Estimates, from a fitted model

Slide 4: BaHoCuSe3 at a glance
ML-estimated direct band gap: 2.2 eV